{"formula": "tetragonal CdFe₄Co₂Ni₃", "sg": "#132", "xc": "ML-r2SCAN meta-GGA", "speed of sound (longitudinal) [km/s]": 5.40}
{"formula": "orthorhombic Y₂CrSi₃PdRh", "sg": "#69", "xc": "ML-r2SCAN meta-GGA", "−Re(ε)/Im(ε) at a wavelength of 633 nm": 0.01}